Crystal & Space group & Method & Remark & Result \\
\hline
α-FeSi2/3C-SiC(110) Schottky contact & - & ML-r2SCAN meta-GGA & - & interface energy per unit area 2.4 J/m² \\
tetragonal Au4CaBa3 & P4/mmm, no. 123 & ML-r2SCAN meta-GGA & - & predicted band gap 0.0 eV \\
CaZn2Al2Ge2 & P-3m1 & ML-r2SCAN meta-GGA & - & E_f -0.3 eV per atom \\
amorphous 72PbO–20.4TiO2–7.5La2O3 (mol%) & - & ML-r2SCAN+rVV10 & a learned potential made the glass & elastic modulus 39 GPa \\